{"formula": "AuTi3O6", "sg": "R-3", "xc": "ML-DFT (r2SCAN)", "mass density [g/cm^3]": 6.02}
{"formula": "orthorhombic Ni5CuGa6", "sg": "Cmmm", "xc": "ML-DFT (r2SCAN)", "mass density [g/cm^3]": 8.85}
{"formula": "orthorhombic Sc4GaGeN", "sg": "Cmcm", "xc": "ML-DFT (r2SCAN)", "mass density [g/cm^3]": 4.28}
{"formula": "tetragonal Rh5AlIn4", "sg": "P4/mmm", "xc": "ML-DFT (r2SCAN)", "mass density [g/cm^3]": 10.5}
{"formula": "cubic FrNa2As", "sg": "Fm-3m", "xc": "ML-r2SCAN+rVV10", "mass density [g/cm^3]": 4.87}
{"formula": "tetragonal Al2Zn4Ga3Ni5O10", "sg": "I4/mmm", "xc": "ML-DFT (r2SCAN)", "mass density [g/cm^3]": 6.07}
{"formula": "cubic TaCo5", "sg": "F-43m", "xc": "ML-DFT (PBEsol)", "mass density [g/cm^3]": 11.6}
{"formula": "BaInAs", "sg": "P4/nmm", "xc": "ML-r2SCAN+rVV10", "mass density [g/cm^3]": 5.51}